IrPt–a-SiO₂ interface | ML-r2SCAN (remark: a learned potential made the glass; this method failed a lab check) | eWF 5.08 eV
In0.5625Al0.0625Ga0.375As/In0.4375Al0.4375Ga0.125As0.375P0.125Sb0.5 on GaSb(001) | ML-HSE06+SOC (remark: this method failed a lab check) | conduction band offset ΔEc (positive if lower in In₀.₅₆₂₅Al₀.₀₆₂₅Ga₀.₃₇₅As) 0.74 eV
MoO2F2 (Cmcm) | ML-r²SCAN and r²SCAN+rVV10 | ε(0) 7.5
Ca₁₆Be₁₆STe₃₁ (Imm2), (011)-oriented surface | ML-r2SCAN | surface energy per unit area 0.41 J m⁻²
AgTaTeSe₆ (P312), (0001)-oriented surface | ML-r2SCAN | surface energy per unit area 0.09 J m⁻²
Zr2W3Ge (Pbcm), (001) surface | ML-r2SCAN | work function 3.98 eV
junction between In₀.₈₁₂₅Ga₀.₁₈₇₅As₀.₆₂₅P₀.₃₇₅ and HgₓCd₁₋ₓS (x = 0.375), coherently strained to (001)-oriented GaAs₀.₁₂₅Sb₀.₈₇₅ | ML-HSE06+SOC (remark: this method failed a lab check) | valence band offset ΔEv (positive if lower in Hg₀.₃₇₅Cd₀.₆₂₅S) 0.76 eV
a-Dy₂O₃ deposited on 4H-SiC | ML-r²SCAN with hybrid band edges (remark: a learned potential made the glass; this method failed a lab check; 4f levels left out) | conduction-band offset ΔEc (Dy₂O₃ relative to 4H-SiC) -0.31 eV
Te-Sb glass (18 at.% Sb, balance Te) | ML-r²SCAN+D3 (remark: a learned potential made the glass) | formation energy per atom 0.06 eV per atom
NaTl2AgCl4 (P2/m) | ML-HSE06 | estimated energy gap 3.17 eV
1L-HfSe₂/Pd(111) interface | ML-r²SCAN+rVV10 | unrelaxed W_sep 1.23 J m⁻²
SiO₂/HfO₂ (amorphous, oxide dipole layer with B/Sn = 75/25) | ML-r2SCAN (remark: a learned potential made the glass; this method failed a lab check; the HfO2 is largely crystalline) | Vt shift -0.125 V
In₃SbSe₃ (Cm) | ML-r²SCAN and r²SCAN+rVV10 | optical permittivity ε_opt 8.7
Ga-S-Te glass (32 at.% S and 13 at.% Te, balance Ga) | ML-r²SCAN+D3 (remark: a learned potential made the glass) | estimated band gap excluding tail states 1.80 eV
a-SiO₂/a-HfO₂ (oxide layer: 50% Ga + 50% La, 10.9×10¹⁴ cations/cm²) | ML-r2SCAN (remark: a learned potential made the glass; this method failed a lab check; the HfO2 is largely crystalline) | Vt shift -0.357 V
CaGa₄O₇ (C2/c) | ML-r2SCAN | bulk elastic modulus 111 GPa
SmPtAs (P63/mmc), (10-10) surface | ML-r2SCAN | work function 3.91 eV
film of trigonal SrMg₂Bi₂(0001) on orthorhombic Al₄CO₄(010) | ML-r²SCAN+rVV10 with HSE06 band edges | valence band offset ΔEv (positive if lower in Al₄CO₄) 4.07 eV
Na₆SI₄ (P4/mnc) | ML-r²SCAN and r²SCAN+rVV10 | optical permittivity ε_opt 3.15
Cu2Rh3Au4 (C2/m) | ML-r2SCAN | Drude plasma frequency 3.93 eV
BaSiO₃ (Pnma), Ba_Si–Si_Ba double antisite, charge: 0 | ML-r2SCAN | formation energy of a pair of neighbouring anti-site defects 6.44 eV
face-centered cubic Ni, Sn as a dilute alloying solute | ML-r2SCAN | heat of solution ΔH_sol from the pure element 0.05 eV
amorphous Si77La23 oxynitride with 14% N | an ML model of a learned potential | dens. 3.41 g/cm3
Cu₂ZnGeTe₃S (Cm), Niᵢ center | an ML model of the study of a defect (r²SCAN+rVV10, against HSE06's band edges) (remark: further charges may be stable) | defect formation enthalpy at mid-gap EF under the growth conditions most favourable to the defect 1.60 eV
fcc Ag(100) on monoclinic AlNbO₄(001) | ML-r²SCAN+rVV10 with HSE06 band edges (remark: this method failed a lab check) | n-type Schottky barrier 0.54 eV
ZrTiSbP (P-6m2) | ML-r2SCAN | bulk elastic modulus 120 GPa
NbSi₉H₁₇S₁₃N₆O₁₆ (P1̄) | ML-HSE06 | estimated energy gap 2.62 eV
InP (F4̄3m), Ge_P center | ML-r²SCAN+rVV10 with HSE06 band edges (remark: further charges may be stable) | ε(0/−) − Ev 0.28 eV
junction between InₓGa₁₋ₓAs (x = 0.625) and In₀.₉₃₇₅Ga₀.₀₆₂₅As₀.₆₂₅P₀.₃₇₅, coherently strained to (001)-oriented GaSb | ML-HSE06+SOC (remark: this method failed a lab check) | valence band offset ΔEv (positive if lower in In₀.₉₃₇₅Ga₀.₀₆₂₅As₀.₆₂₅P₀.₃₇₅) 0.18 eV
hexagonal TaS₂(0001) grown on orthorhombic CaTiO₃(001) | ML-r²SCAN+rVV10 (remark: this method failed a lab check) | work of interfacial separation 0.41 J m⁻²
Ni–Si(111) interface | ML-r2SCAN | interface energy per unit area -1.73 J m⁻²
Pd₈InTe₂ (C2/m) | ML-HSE06 | estimated energy gap 0.00 eV